Machine-learning estimates, not calculations

Ba2NF (0001) [R-3m] on top of MoSe2 (0001) [P6_3/mmc]
functional: ML-predicted r2SCAN+rVV10
ideal work of separation: 0.37 J/m2

Bi3Se4 (0001) [R-3m] on top of Cu3Al (100) [Pmmn]
functional: ML-predicted r2SCAN+rVV10
ideal work of separation: 1.01 J/m2

VNi3 (101) [I4/mmm] on top of YRh2 (110) [Fd-3m]
functional: ML-predicted r2SCAN+rVV10
ideal work of separation: 4.75 J/m2

ZrTe (10-10) [P-6m2] on top of ZrN (100) [Fm-3m]
functional: ML-predicted r2SCAN+rVV10
ideal work of separation: 1.09 J/m2

NbP (001) [I4_1md] on top of Cu (111) [Fm-3m]
functional: ML-predicted r2SCAN+rVV10
ideal work of separation: 3.88 J/m2

Cmcm ScGe2(021) on Pm-3m ScAl3(110)
functional: ML-predicted r2SCAN+rVV10
ideal work of separation: 2.5 J/m2

Pd (111)–Mg-terminated MgB2 (0001) interface
functional: ML-predicted r2SCAN+rVV10
remark: this method has passed no lab check, and failed one on pairs that react
ideal work of separation: 4.05 J/m2

Cu3Au (100) [Pm-3m] on top of Dy (0001) [P6_3/mmc]
functional: ML-predicted r2SCAN+rVV10
ideal work of separation: 3.19 J/m2